# Properties predicted by machine learning

We ran ML-r²SCAN+rVV10 on monolayer MoSe2 in contact with PdTe2 and found that its unrelaxed work of separation is 0.3 J/m².

We ran ML-r²SCAN on Y2Mg4HfO4S5 (P-4m2) and found that its estimated band gap is 3.0 eV.

When SiO2-Al2O3-Y2O3 glass (molar ratio 91.3:5.4:3.3) is calculated with ML-r²SCAN (remark: a learned potential made the glass), the formation energy is -3.0 eV/atom.

When R-3m Pt2Te3(0001) on C2/m NiPS3(001) is calculated with ML-r²SCAN+rVV10 (remark: this method failed a lab check), the work of separation is 0.3 J/m².

We ran ML-HSE06 on titanium chromium cadmium oxide (Ti3Cr2Cd2O10) (Cm) and found that its electronic permittivity is 5.5.

We ran ML-r²SCAN on the Ta-Nb-Re compound Ta2Nb3Re5 (P4/mmm) and found that its estimated band gap is 0.0 eV.

We ran ML-HSE06 with spin–orbit coupling on the InGaAs (56.25% In)/InAlAs (93.75% In) heterojunction, coherently strained to (001)-oriented InP (remark: this method failed a lab check) and found that its electron barrier from the first layer into the second is -0.1 eV.

We ran ML-r²SCAN+rVV10 with HSE06 band edges on Pm-3m ZrRu(110) on P42/mnm MgSb2O6(100) (remark: this method failed a lab check) and found that its electron barrier is -0.4 eV.

We ran ML-r²SCAN+rVV10 on thallium thorium telluride (Tl2ThTe3) (Pnma) and found that its hole mass is 0.6 m_e.

When the SiGe (65.625% Ge)/InAlP (31.25% In) heterojunction, coherently strained to (110)-oriented Ge is calculated with ML-HSE06 with spin–orbit coupling (remark: this method failed a lab check), the hole barrier from the first layer into the second is 1.2 eV.

We ran ML-r²SCAN on Ca3Co2Si2Ni4Sb12Ru (P21/m) and found that its bulk modulus is 89 GPa.

We ran ML-r²SCAN on the a-Al2O3–RuPd interface (remark: a learned potential made the glass) and found that its unrelaxed work of separation is 1.1 J/m².

When CuGaS2(103) with a BaPd(010) overlayer is calculated with ML-r²SCAN+rVV10 (remark: this method failed a lab check), the work of separation is 1.5 J/m².

We ran ML-HSE06 on Bi4Sb2Ir9O27 (C2) and found that its estimated band gap is 0.0 eV.

We ran ML-r²SCAN on SnZnNP (Cc) (temperature: 300) and found that its mean lattice thermal conductivity with one isotope of each element at 300 K by the Boltzmann equation in r2SCAN is 32 W/(m K).

When Np3Hg4Cl2O12 (P-1) is calculated with ML-HSE06, the electronic permittivity is 4.3.

We ran ML-r²SCAN+rVV10 on LaSF(001) with a MgI2(01-11) overlayer (remark: this method failed a lab check) and found that its work of separation is 0.5 J/m².

When amorphous W52Sc48 oxide is calculated with ML-r²SCAN+rVV10 (remark: a learned potential made the glass), the density is 5.3 g/cm³.

We ran ML-r²SCAN with hybrid band edges on a SiGe channel with an a-Si0.7Mg0.3O1.7 dielectric (remark: a learned potential made the glass; this method failed a lab check) and found that its electron barrier is 3.1 eV.

When Sn2S3(001) deposited on PbTe(100) is calculated with ML-r²SCAN+rVV10 with HSE06 band edges, the valence offset (film less substrate) is -0.7 eV.

When the amorphous SiO2/HfO2 interface modified by an oxide layer of 75 at.% Dy and 25 at.% Mo on a cation basis is calculated with ML-r²SCAN (remark: a learned potential made the glass; this method failed a lab check; the HfO2 is largely crystalline), the threshold shift is -0.29 V.

When the (111) surface of MnFe2CrO6 (P1) is calculated with ML-r²SCAN, the surface energy is 1.3 J/m².

We ran ML-r²SCAN on Lu20TiNi3Pt24 (Immm) and found that its resistivity at 300 K is 21 μΩ cm.

We ran ML-PBEsol on the V-Au compound VAu5 (C2/m) and found that its resistivity at 300 K is 34 μΩ cm.

We ran ML-r²SCAN+rVV10 on monolayer α-In2Se3 (octahedral In down) on Mo(111) and found that its unrelaxed work of separation is 4.3 J/m².

We ran ML-r²SCAN on a Be4Na3KSb3As(103) slab (I-4m2) and found that its ionization potential is 3.5 eV.

When Bi4SeSF8 (P42/mnm) is calculated with ML-r²SCAN, the hole mass is 0.8 m_e.

We ran ML-r²SCAN on C11H16NO5P (P21) and found that its mean lattice thermal conductivity with one isotope of each element at 300 K by the Boltzmann equation in r2SCAN is 1.2 W/(m K).

When potassium copper scandium sulfide (KCuSc2S4) (Cm) is calculated with ML-r²SCAN, the mean electron mass is 0.9 electron masses.

We ran ML-r²SCAN+U on Rb2KCoF6 (C2/m) and found that its estimated band gap is 2.6 eV.

When P4/nmm CaHCl(001) on P-3m1 La2O3(01-11) is calculated with ML-r²SCAN+rVV10 with HSE06 band edges, the valence offset (film less substrate) is -0.8 eV.

When an isolated Sr solute atom in La (I-43m) is calculated with ML-r²SCAN, the heat of solution from its element is 0.5 eV.